formula  functional  remark  interlayer separation energy [J/m^2]
bilayer CrPSe4  ML-r2SCAN+rVV10  this method failed a lab check  0.27